Estimated by a model fitted to DFT

formula	space group	case	theory	result
bixbyite In2O3	No. 206	Cu substitutional on In next to a F interstitial defect	estimated HSE06	E_bind (> 0 is attractive) for Cu(In)^{1+} + F(i)^{0} -> (Cu(In)–F(i))^{1+} 0.44 eV
α-quartz SiO2	P3221	B on Si's site next to interstitial C	estimated HSE06	E_bind (> 0 is attractive) for Fermi energy at mid-gap 2.66 eV
cubic CeO2	-	Ta substitutional on Ce next to a N interstitial defect	ML-estimated HSE06	E_bind (> 0 is attractive) for neutral defects 1.92 eV
baddeleyite-type HfO2	-	As substitutional on O next to a Ni substitutional on Hf	ML-predicted HSE06	E_bind (> 0 is attractive) for As(O)^{1-} + Ni(Hf)^{3-} -> (As(O)–Ni(Hf))^{4-} 0.33 eV
zincblende Si0.5Ge0.5	-	Ag substitutional on Si next to a vacant Ge site, compositionally ordered alloy	surrogate HSE06	E_bind (> 0 is attractive) for Ag(Si)^{1-} + Va(Ge)^{1-} -> (Ag(Si)–Va(Ge))^{2-} 2.2 eV
zinc-blende GaSb	F-43m	As on Sb's site next to interstitial Ni	surrogate HSE06	E_bind (> 0 is attractive) for As(Sb)^{0} + Ni(i)^{0} -> (As(Sb)–Ni(i))^{0} 0.12 eV
diamond cubic Si	Fd-3m	interstitial Cr next to interstitial Fe	ML-HSE06	E_bind (> 0 is attractive) for Cr(i)^{1+} + Fe(i)^{0} -> (Cr(i)–Fe(i))^{1+} 0.45 eV
MgO	Fm-3m	N on O's site next to interstitial F	surrogate HSE06	E_bind (> 0 is attractive) for neutral defects 1.64 eV